{"formula": "C₁₈H₁₄Br₄Sr₂O₆", "sg": "P-1", "xc": "ML-r2SCAN+rVV10 shifted to the HSE06 gap", "direct absorption onset at α = 1 μm⁻¹ [eV]": 3.93}